Estimates for ideal, clean interfaces

[ML-predicted r2SCAN+rVV10] tetragonal PtS(101)/trigonal BaMg₂Bi₂(0001) stack: ideal work of separation (W_sep) = 1.3 J/m²
[ML-predicted r2SCAN+rVV10] tetragonal ZrSiS(001)/orthorhombic Mo₂C(101) stack: ideal work of separation (W_sep) = 2.02 J/m²
[ML-predicted r2SCAN+rVV10] cubic InSb(111)A/cubic K₂SiF₆(111) stack: ideal work of separation (W_sep) = 0.24 J/m²
[ML-predicted r2SCAN+rVV10] Im-3m Li(100) on I4/mcm CuAl2(110): ideal work of separation (W_sep) = 1.85 J/m²
[ML-predicted r2SCAN+rVV10] hexagonal BaAgP(101̄0)/cubic NaF(100) stack: ideal work of separation (W_sep) = 0.26 J/m²
[ML-predicted r2SCAN+rVV10] Y(0001) on a wurtzite-structured BeO(101̄0) substrate (remark: this method failed a lab check: a work of adhesion's change between two substrates): separation work = 0.92 J/m²
[ML-predicted r2SCAN+rVV10] P4/nmm ZrSiSe(001) on I-4 ZnGa2S4(100) (remark: this method failed a lab check: work of separation): ideal work of separation (W_sep) = 0.26 J/m²
[ML-predicted r2SCAN+rVV10] rhombohedral Bi(0001)/trigonal Sc₂C(0001) stack: ideal work of separation (W_sep) = 1.45 J/m²
[ML-predicted r2SCAN+rVV10] cubic TiC(100)/cubic Ir₃Ge₇(100) stack: ideal work of separation (W_sep) = 2 J/m²
[ML-predicted r2SCAN+rVV10] bcc Na(100)/orthorhombic Na₂PtO₂(010) stack (remark: this method failed a lab check: work of separation): ideal work of separation (W_sep) = 0.65 J/m²
[ML-predicted r2SCAN+rVV10] P-6m2 WN(10-10) on Pm-3m PaIr3(100): ideal work of separation (W_sep) = 2.89 J/m²
[ML-predicted r2SCAN+rVV10] P63/mmc Ru(0001) on I4/mmm NbGa3(001): ideal work of separation (W_sep) = 4.34 J/m²
[ML-predicted r2SCAN+rVV10] cubic YSb(100)/brownmillerite Ba₂In₂O₅(100) stack (remark: this method failed a lab check: work of separation): ideal work of separation (W_sep) = 1.44 J/m²
[ML-predicted r2SCAN+rVV10] cubic LaMg(110)/trigonal La₂O₃(0001) stack (remark: this method failed a lab check: work of separation): ideal work of separation (W_sep) = 1.08 J/m²
[ML-predicted r2SCAN+rVV10] Fd-3m Ag2MoO4(111) on Pnma Ca3SiO(110): ideal work of separation (W_sep) = 1.67 J/m²
[ML-predicted r2SCAN+rVV10] monoclinic CuAl(112̄)/rhombohedral LiPb(112̄0) stack: ideal work of separation (W_sep) = 1.51 J/m²